{"compound": "VSnGePt₈Au₂", "space_group": "Pmmn, orthorhombic", "method": "ML-r2SCAN+rVV10", "interband ε2 (1 eV)": 49.2}
{"compound": "Mg₈Au₂Ga", "space_group": "Immm, orthorhombic", "method": "ML-r²SCAN", "bulk over shear modulus": 2.10}
{"compound": "Ta₅₅Cu₄₅ metallic glass", "method": "ML-r²SCAN", "remark": "a learned potential made the glass", "mean coordination": 12.5}
{"compound": "SrAlF₅", "space_group": "P2₁2₁2₁, orthorhombic", "method": "ML-r²SCAN", "largest clamped film e31f [C/m²]": 0.213}